Surrogate-model predictions

With surrogate r2SCAN+rVV10, we obtain for cubic Na2Se(110) deposited on tetragonal SnO2(100) a work of separation (WoS) of 0.96 J m⁻².

Calculations on the C-ended WC(0001) (tungsten carbide type)–CuAu(101) interface with surrogate r2SCAN+rVV10 (remark: this method has passed no lab check, and failed one on pairs that react) yield an interfacial cleavage energy of 3.27 J m⁻².

Calculations on bcc Nb(110) deposited on orthorhombic FeAl6(001) with surrogate r2SCAN+rVV10 yield a work of separation (WoS) of 3.82 J m⁻².

With surrogate r2SCAN+rVV10, we obtain for fcc Cu(110) deposited on hexagonal CdSe(11-20) (remark: this method failed a lab check: work of separation) a work of separation (WoS) of 1.39 J m⁻².

With surrogate r2SCAN+rVV10, we obtain for I4/mcm TiSb2(110) on P63/mmc WSe2(0001) (remark: this method failed a lab check: work of separation) a work of separation (WoS) of 0.41 J m⁻².

With surrogate r2SCAN+rVV10, we obtain for P6/mmm ThNi2(0001) on Pnnm Ti2Se(010) a work of separation (WoS) of 3.61 J m⁻².

Calculations on trigonal Ni2In3(10-10) deposited on tetragonal TaP(001) with surrogate r2SCAN+rVV10 yield a work of separation (WoS) of 3.71 J m⁻².

Calculations on V(110) on RuO2(100) (rutile structure) with surrogate r2SCAN+rVV10 (remark: this method has passed no lab check, and failed one on pairs that react) yield an interfacial cleavage energy of 5.92 J m⁻².

With surrogate r2SCAN+rVV10, we obtain for the TaN-ended TaN(10−11) (tungsten carbide structure)–Al(001) interface (remark: this method has passed no lab check, and failed one on pairs that react) an interfacial cleavage energy of 3.03 J m⁻².

Calculations on trigonal Pr2O2S(0001) deposited on rock-salt LiF(100) with surrogate r2SCAN+rVV10 yield a work of separation (WoS) of 0.48 J m⁻².

Calculations on cubic LuS(100) deposited on tetragonal Sn(101) with surrogate r2SCAN+rVV10 yield a work of separation (WoS) of 1.3 J m⁻².

Calculations on B2 ErMg(111) deposited on bcc W(111) with surrogate r2SCAN+rVV10 yield a work of separation (WoS) of 3.76 J m⁻².

Calculations on hexagonal Co(0001) deposited on cubic Rb2Te(110) with surrogate r2SCAN+rVV10 (remark: this method failed a lab check: work of separation) yield a work of separation (WoS) of 0.8 J m⁻².

Calculations on β-Ag2MoO4(110) deposited on orthorhombic Na2PtO2(010) with surrogate r2SCAN+rVV10 yield a work of separation (WoS) of 1.65 J m⁻².

With surrogate r2SCAN+rVV10, we obtain for orthorhombic Mo2C(101) deposited on 1T-PdTe2(0001) a work of separation (WoS) of 2.54 J m⁻².

Calculations on fluorite-type PtIn2(111) deposited on rhombohedral InSe(0001) with surrogate r2SCAN+rVV10 (remark: this method failed a lab check: work of separation) yield a work of separation (WoS) of 0.38 J m⁻².